# Estimates from a network trained on simulations for materials that may not exist

Task: estimate the ML-DFT (r2SCAN) result for chlorine in aluminum at 750 K.
Answer: GB segregation free energy -1.4 eV

Task: estimate the ML-DFT (r2SCAN) result for strontium in iridium at 400 K.
Answer: GB segregation free energy -2.3 eV

Task: estimate the ML-DFT (r2SCAN) result for Sn solute in hcp Co at 600 K.
Answer: GB segregation free energy -0.6 eV

Q: What does ML-DFT (r2SCAN) give for arsenic in nickel at 400 K?
A: The GB segregation free energy is -0.7 eV.

Task: estimate the ML-DFT (r2SCAN) result for barium in silver at 500 K.
Answer: GB segregation free energy -1.4 eV

Task: estimate the ML-DFT (r2SCAN) result for tin in palladium at 550 K.
Answer: GB segregation free energy -0.3 eV

Q: What does ML-DFT (r2SCAN) give for Hf solute in hcp Co at 850 K?
A: The GB segregation free energy is -0.7 eV.

Task: estimate the ML-DFT (r2SCAN) result for beryllium in copper at 500 K.
Answer: GB segregation free energy -0.4 eV

Task: estimate the ML-DFT (r2SCAN) result for vanadium in molybdenum at 550 K.
Answer: GB segregation free energy 0.0 eV

Q: What does ML-DFT (r2SCAN) give for zirconium in gold at 500 K?
A: The GB segregation free energy is -0.2 eV.

Task: estimate the ML-DFT (r2SCAN) result for yttrium in molybdenum at 700 K.
Answer: GB segregation free energy -1.4 eV

Task: estimate the ML-DFT (r2SCAN) result for thallium in tantalum at 800 K.
Answer: GB segregation free energy -0.5 eV